Estimated by a model fitted to DFT

ML-r2SCAN+rVV10 run on trigonal Ti2O (01-11)/tetragonal AgInS2 (110) stack (remark: this method failed a lab check: work of separation) finished: work of separation = 2.23 J/m²
ML-r2SCAN+rVV10 run on Chevrel-phase Mo3Te4 (10-11)/tetragonal Nb5Se4 (110) stack finished: work of separation = 0.9 J/m²